Surrogate-model predictions

Crystal & Symmetry & Case & Theory & Remark & Result \\
\hline
corundum (Al$_2$O$_3$) & - & (P$_{\mathrm{Al}}$ + Se$_{\mathrm{O}}$) complex & estimated HSE06 hybrid DFT & - & binding energy for (P$_{\mathrm{Al}}$-Se$_{\mathrm{O}}$)$^{×}$ formed from P$_{\mathrm{Al}}^{×}$ + Se$_{\mathrm{O}}^{×}$ (> 0 is attractive) 1.01 eV \\
4H-SiC & - & (O$_{\mathrm{C}}$ + K$_{\mathrm{i}}$) complex & surrogate HSE06 hybrid DFT & shallow levels aren't counted & E(+1/+2) - E$_{VBM}$ 1.42 eV \\
zinc-blende SiGe & F-43m & Ag on Ge's site next to Ga on Si's site, an ordered alloy & surrogate HSE06 hybrid DFT & - & binding energy for Fermi level at the conduction band minimum (> 0 is attractive) -0.32 eV \\
ZrSiO$_4$ & I4$_1$/amd, no. 141 & (Sn$_{\mathrm{Si}}$ + Ni$_{\mathrm{i}}$) complex & estimated HSE06 hybrid DFT & shallow levels aren't counted & E(+2/+3) - E$_{VBM}$ 0.56 eV \\